| crystal | space group | case | theory | energy of formation [eV] |
|---|---|---|---|---|
| KTi2N3 | I4/mmm, tetragonal | neutral vacancy on the nitrogen sublattice, N-rich | ML-DFT-r2SCAN | 2.98 |
| Pt2Pd | I4_1/amd, tetragonal | neutral vacancy on the platinum sublattice, Pt-rich | ML-DFT-r2SCAN | 0.85 |
| Ca3Fe2Re2O12 | P1, triclinic | neutral vacancy on the oxygen sublattice, O-rich | ML-DFT-r2SCAN | 3.80 |
| Sr2SnGeTe4 | R-3m | neutral Te vacancy, Te-rich | ML-DFT-r2SCAN | 2.80 |
| VCrRuAl | F-43m, cubic | neutral vacancy on the chromium sublattice, Cr-rich | ML-DFT-r2SCAN | 1.25 |
| Nd3SbSe2 | Immm | neutral Nd vacancy, Nd-rich | ML-r²SCAN+rVV10 | 2.00 |
| La3Te4 | I-43d, cubic | neutral vacancy on the tellurium sublattice, Te-rich | ML-r²SCAN+rVV10 | 3.58 |
| Y2Zr2O7 | P6_3, hexagonal | neutral vacancy on the oxygen sublattice, O-rich | ML-r²SCANh | 6.11 |
| La4AgTe | Pnma, orthorhombic | neutral vacancy on the tellurium sublattice, Te-rich | ML-r²SCAN+rVV10 | 4.64 |
| Mg9Si2P5S6N13 | P4_1, tetragonal | neutral vacancy on the nitrogen sublattice, N-rich | ML-DFT-r2SCAN | 3.35 |
| CsMgWTe4 | I-4, tetragonal | neutral vacancy on the magnesium sublattice, Mg-rich | ML-DFT-r2SCAN | 2.41 |
| Zr5CuGe3 | P63/mcm | neutral Ge vacancy, Ge-rich | ML-DFT-r2SCAN | 3.87 |
| Co2Sn | Pnma, orthorhombic | neutral vacancy on the cobalt sublattice, Co-rich | ML-DFT-r2SCAN | -0.09 |
| K2VSe2S | P-1, triclinic | neutral vacancy on the vanadium sublattice, V-rich | ML-r²SCAN+rVV10 | 4.01 |
| Cu2CdGeS4 | Pmn21 | neutral Cu vacancy, Cu-rich | ML-DFT-r2SCAN | 0.48 |
| ordered CaAl1.2Ga0.8O4 | P2_1, monoclinic | neutral vacancy on the calcium sublattice, Ca-rich | ML-DFT-r2SCAN | 10.22 |
| BaAg2BiS4 | I-42m | neutral Bi vacancy, Bi-rich | ML-r²SCAN+rVV10 | 1.91 |
| Na3PS3 | P2_13, cubic | neutral vacancy on the sulfur sublattice, S-rich | ML-r²SCAN+rVV10 | 2.52 |
| Sr2CaPd3O6 | Fmmm | neutral Ca vacancy, Ca-rich | ML-DFT-r2SCAN | 7.03 |
| MgAu5Sb | P4/mmm, tetragonal | neutral vacancy on the magnesium sublattice, Mg-rich | ML-DFT-r2SCAN | 1.89 |
| CaRhAg2 | Cmcm, orthorhombic | neutral vacancy on the silver sublattice, Ag-rich | ML-DFT-r2SCAN | 0.80 |
| Fe2BP3S4O8 | P1, triclinic | neutral vacancy on the sulfur sublattice, S-rich | ML-r²SCAN+rVV10 | 1.64 |
| Cu6Sn4Te3Se8 | P-1 | neutral Cu vacancy, Cu-rich | ML-DFT-r2SCAN | 0.30 |
| ordered TiGe0.5Si0.5 | Amm2, orthorhombic | neutral vacancy on the germanium sublattice, Ge-rich | ML-DFT-r2SCAN | 2.16 |
| SrMg5Si2 | Immm | neutral Si vacancy, Si-rich | ML-DFT-r2SCAN | 1.88 |
| TlBiO3 | R-3, rhombohedral | neutral vacancy on the oxygen sublattice, O-rich | ML-r²SCAN+rVV10 | 1.95 |
| SrLi8PbAu2O12 | P2_1, monoclinic | neutral vacancy on the gold sublattice, Au-rich | ML-DFT-r2SCAN | 5.49 |
| ZnFeCrO4 | Imma, orthorhombic | neutral vacancy on the iron sublattice, Fe-rich | ML-r²SCAN+rVV10 | 5.36 |
| YPd5Sb2 | Immm, orthorhombic | neutral vacancy on the yttrium sublattice, Y-rich | ML-DFT-r2SCAN | 3.67 |
| NaNbN2 | R-3m, rhombohedral | neutral vacancy on the nitrogen sublattice, N-rich | ML-DFT-r2SCAN | 2.44 |
| Al3Si2Sn3W2 | Pm | neutral Sn vacancy, Sn-rich | ML-DFT-r2SCAN | 1.12 |
| PuOBr | P4/nmm, tetragonal | neutral vacancy on the oxygen sublattice, O-rich | ML-DFT-r2SCAN | 6.23 |